Values estimated by a neural network for materials that may not exist (not calculations)

We ran ML-r²SCAN on Se in the Cu matrix (T = 700 K) and found that its GB segregation free energy is -0.80 eV.

We ran ML-r²SCAN on Zn in the Ni matrix (T = 550 K) and found that its GB segregation free energy is -0.17 eV.

When Bi in the Mo matrix (T = 500 K) is calculated with ML-r²SCAN, the GB segregation free energy is -1.65 eV.

We ran ML-r²SCAN on P in the Pt matrix (T = 600 K) and found that its GB segregation free energy is -1.43 eV.